Compound & Space group & System & Functional & Remark & Result \\
\hline
Ga3V3AlMn4Ti7 & Pmmm & - & ML-r2SCAN & - & estimated band gap 0.0 eV \\
Ru(0001)/monolayer WSSe (Se side down) junction & - & - & ML-r²SCAN+rVV10 with HSE06 band edges & this method failed a lab check & electron barrier 1.0 eV \\
Pmc21 ScAlN2(110) [wurtzite (10-10)] on Fdd2 Ba3P4(110) & - & - & ML-r²SCAN+rVV10 with HSE06 band edges & - & valence offset (film less substrate) -1.5 eV \\
Si20.7Ti9.1Ta6.5O38.8N24.8 glass & - & - & ML-r2SCAN & a learned potential made the glass & formation energy -2.1 eV/atom \\
SnSrTe2 & R-3m & Cu-for-Sn substitution (Cu_{Sn}) & an ML model of the study of a defect (r²SCAN, against HSE06's band edges) & further charges may be stable & defect's formation energy in mid-gap, under the growth that favours it 0.2 eV \\
Be9CoVSi2 & I4/mcm & - & ML-r2SCAN & - & shear modulus 133 GPa \\
MoBa2O5 & Pbcn & neutral Ba vacancy defect (Vac_{Ba}), Ba-rich & ML-r2SCAN & - & formation energy 8.5 eV \\
TaSe2/monolayer SnSe junction & - & - & ML-r²SCAN+rVV10 & - & unrelaxed work of separation 0.4 J/m² \\
Zr2Si3 & Cmce & (110) face & ML-r2SCAN & - & work function 4.2 eV \\
BiCO4B & P-1 & - & ML-r²SCAN+U and HSE06 & - & static dielectric constant 12 \\
La2SF4 & R-3m & - & ML-r2SCAN & - & bulk modulus 104 GPa \\
V4Bi3LaO16 & Imm2 & at 300 K & ML-r2SCAN & - & isotopically pure lattice thermal conductivity 1.2 W/(m K) \\
LiTlSe2 & I-42d & - & ML-PBEsol & - & bulk modulus 32 GPa \\
PaNpCs2S2Br8 & C2/m & - & ML-r²SCAN+rVV10 & - & mean electron effective mass 22 electron masses \\
C6H6CuN5 & Pmmn & - & ML-HSE06 & - & estimated band gap 3.9 eV \\
Sc5Si3/AlAs(110) stack & - & - & ML-r2SCAN & - & interface energy 0.0 J/m² \\
CeCrB4 & Pbam & - & ML-r2SCAN & - & shear modulus 201 GPa \\
junction between Cd0.625Mg0.375S0.4375Se0.5625 and CdS1−xTex (x = 0.3125) on a (110) InAs0.5P0.5 substrate & - & - & ML-HSE06 + SOC & this method failed a lab check & hole barrier from the first layer into the second -0.7 eV \\
MoZr2Te2 & I4/mmm & (110) face & ML-r2SCAN & - & adsorption energy of CO by r2SCAN -2.0 eV \\
Si-Al-Ta-O glass (cation ratio Si:Al:Ta = 53:26:21) & - & - & an ML model of a learned potential & - & density 3.4 g/cm³ \\
SrSbO2F & P21/m & - & ML-HSE06 & - & estimated band gap 3.9 eV \\
Be3MgCdSe5 & P1 & - & ML-HSE06 & - & estimated band gap 3.7 eV \\
Zr33.8Y4.6O35.7N25.9 glass & - & - & ML-r²SCAN with HSE06's shift & a learned potential made the glass; this method failed a lab check & estimated Tauc gap 3.1 eV \\
Al(001) on TaSi2(0001) (C40 structure) & - & - & ML-r²SCAN+rVV10 & this method failed a lab check & work of separation 3.1 J/m² \\